Machine-learning estimates, not calculations

4H-SiC, Si-site Cl with an adjacent Si vacancy [+1] by surrogate HSE06 -> migration barrier 5.8 eV
ZrSiO4, Sb_i carrying total charge +5, zircon-type by ML-estimated r2SCAN -> migration enthalpy 2.02 eV
BAs, +1 state of interstitial Ru atoms, zinc-blende by estimated r2SCAN -> energy barrier for diffusion (excluding formation) 1.51 eV
HfSiO4, +2 state of Ag_int, zircon-type by ML-estimated HSE06 -> long-range migration barrier 0.32 eV
Si2N2O [Cmc21], C interstitial in the -2 charge state, orthorhombic by surrogate r2SCAN -> diffusion barrier 1.94 eV
Ge, P_Ge-V_Ge pair in the +1 charge state, diamond-cubic by ML-estimated HSE06 -> migration barrier 1.36 eV
CdTe [F-43m], vacancy-mediated Ti diffusion, zinc-blende, on Cd's site, paired with a vacancy of Cd, charge 0 by ML-r2SCAN -> migration enthalpy 1.36 eV
MgO, interstitial Mn atoms in the +1 charge state, rock-salt by ML-predicted r2SCAN -> energy barrier for diffusion (excluding formation) 0.41 eV
Cu2O, Ca_i [+2], cuprite by surrogate r2SCAN -> long-range migration barrier 0.55 eV
rhombohedral lithium tantalate [R3c], interstitial vanadium diffusion, q=+2 by ML-estimated r²SCAN -> migration barrier 2.09 eV
zinc-blende ZnTe, Si_int^0 by ML-r2SCAN -> long-range migration barrier 0.52 eV
HfO2 [P21/c], migration of interstitial palladium, monoclinic, charge +4 by ML-r2SCAN -> migration enthalpy 3.56 eV
tetragonal ZrO2, Ni interstitial [0] by surrogate r2SCAN -> activation energy for migration 1.02 eV
β-Si3N4, B(i) in charge state +3 by ML-estimated r2SCAN -> kinetic barrier to long-range diffusion 0.59 eV
rutile TiO2, I substituting O and migrating via a O vacancy with charge +3 by ML-predicted r2SCAN -> migration energy 2.01 eV
Y3Al5O12 [Ia-3d], carbon migration by the vacancy mechanism, garnet, on O's site, paired with a vacancy of O, charge 0 by ML-r2SCAN -> migration energy 1.84 eV
θ-Al2O3, interstitial Sb [+3] by estimated r2SCAN -> migration barrier 1.36 eV
AlN [P63mc], Mn hopping via vacancies, wurtzite, on Al's site, paired with a vacancy of Al, charge +1 by estimated HSE06 -> diffusion barrier 3.04 eV
bulk 2H-WSe2, Ru atom at an interstitial site in charge state +1 by estimated r2SCAN -> hopping barrier for long-range diffusion 1.01 eV
TiSi2 [Fddd], Mg migration by the vacancy mechanism, C54, on Ti's site, paired with a vacancy of Ti by ML-predicted r2SCAN -> migration barrier 3.77 eV
GaP [F-43m], interstitial Si diffusion, zinc-blende, charge 0 by ML-r2SCAN -> migration energy 0.8 eV
wurtzite BeO, -1 state of Sc(Be) diffusing via V(Be) by estimated r2SCAN -> diffusion barrier 2.31 eV
ZnS [F-43m], migration of interstitial Co, zinc-blende, charge +1 by ML-HSE06 -> migration enthalpy 0.63 eV
ZnSe, Co in interstitial configuration [+1], zinc-blende by ML-estimated HSE06 -> migration barrier 0.43 eV
AlAs, mobile interstitial Br, q = -1, zinc-blende by surrogate r2SCAN -> kinetic barrier to long-range diffusion 1.08 eV
LaAlO3, Si in interstitial configuration carrying total charge -2, rhombohedral by ML-estimated r2SCAN -> migration barrier 1.34 eV
CoSi2, In_Si with a neighbouring V_Si, fluorite-type by estimated r2SCAN -> migration barrier 2.17 eV
GaAs [F-43m], -1 state of substitutional Ta on the Ga sublattice diffusing with a Ga vacancy, zinc-blende by surrogate r2SCAN -> migration barrier 2.01 eV
BN, +2 state of interstitially diffusing Pt, hexagonal by ML-HSE06 -> migration barrier 0.61 eV
wurtzite ZnO, As_i with charge +1 by estimated r2SCAN -> migration barrier 0.94 eV
litharge-type SnO, +3 state of mobile interstitial Ti by ML-predicted r2SCAN -> kinetic barrier to long-range diffusion 0.92 eV
In0.5Ga0.5As, with In and Ga in alternate (001) planes (the real alloy is mostly random), diffusing Pt interstitials in the +2 charge state by estimated HSE06 -> energy barrier for diffusion (excluding formation) 0.85 eV